SrRb4Cl6 in Cmcm / ML-r2SCAN shifted to the HSE06 gap / constringence: 51
YSiBO5 in P3121 / ML-r2SCAN shifted to the HSE06 gap / constringence: 73
Cs2La2PdI6Cl3 in P1 / ML-r2SCAN+rVV10 shifted to the HSE06 gap / constringence: 10
Cs2SnN6H12 in P-3 / ML-r2SCAN+rVV10 shifted to the HSE06 gap / constringence: 35
P13H16N6O in P-1 / ML-r2SCAN+rVV10 shifted to the HSE06 gap / constringence: 12
C6H18N4O7S2 in P-1 / ML-r2SCAN+rVV10 shifted to the HSE06 gap / constringence: 53
C12H25NBa5 in P1 / ML-r2SCAN+rVV10 shifted to the HSE06 gap / constringence: 24
Sn4Mg3SrO12 in C2 / ML-r2SCAN shifted to the HSE06 gap / constringence: 37
BeRbCsCl4 in P-1 / ML-r2SCAN shifted to the HSE06 gap / constringence: 54
Ti3Gd4O12 in P-1 / ML-r2SCAN shifted to the HSE06 gap / constringence: 30
Se12H26F2Bi2O4Pd in P-1 / ML-r2SCAN+rVV10 shifted to the HSE06 gap / constringence: 8
Ba3Sb2Se7 in C2/c / ML-r2SCAN+rVV10 shifted to the HSE06 gap / constringence: 7
KNaInF6 in C2 / ML-r2SCAN shifted to the HSE06 gap / constringence: 25
ZrGe2O6 in P-31m / ML-r2SCAN with independent particles and HSE06's gap / constringence: 46
FeMg2Sr5Si4H22 in P-1 / ML-r2SCAN shifted to the HSE06 gap / constringence: 17
K2Rb3CsBr6 in C2/m / ML-r2SCAN+rVV10 shifted to the HSE06 gap / constringence: 39
Mg2RaBaF8 in C2 / ML-r2SCAN+U shifted to the HSE06 gap / constringence: 98
AlNa3Se3 in P21/c / ML-r2SCAN+rVV10 shifted to the HSE06 gap / constringence: 17
La2YRhS6 in P21/c / ML-r2SCAN shifted to the HSE06 gap / constringence: 8
V5HF4N in I41/a / ML-r2SCAN+rVV10 shifted to the HSE06 gap / constringence: 8
C18H13Cl2Bi3OS in P-1 / ML-r2SCAN+rVV10 shifted to the HSE06 gap / constringence: 12
MnSn(PO4)2 in P21/m / ML-r2SCAN+U shifted to the HSE06 gap / constringence: 48
Y2Cs3Br9 in R-3c / ML-r2SCAN+rVV10 shifted to the HSE06 gap / constringence: 31
Li2AgCuBr4 in Pmn21 / ML-r2SCAN+rVV10 shifted to the HSE06 gap / constringence: 26
AgSb2HS4 in Pna21 / ML-r2SCAN+rVV10 shifted to the HSE06 gap / constringence: 6.1
SnPtF6 in C2/m / ML-r2SCAN+rVV10 shifted to the HSE06 gap / constringence: 41
Pr2Si2O7 in C2/m / ML-r2SCAN shifted to the HSE06 gap / constringence: 56
CsPdIO6 in P312 / ML-r2SCAN shifted to the HSE06 gap / constringence: 14
TaS2O8Cl in P-3m1 / ML-r2SCAN shifted to the HSE06 gap / constringence: 26
alpha-NaFeO2-type BiKSe2 / ML-r2SCAN+rVV10 shifted to the HSE06 gap / constringence: 5.8
Ta2BiCsO7 in Pmc21 / ML-r2SCAN shifted to the HSE06 gap / constringence: 28
TlMnMo2O8 in C2/m / ML-r2SCAN+U shifted to the HSE06 gap / constringence: 23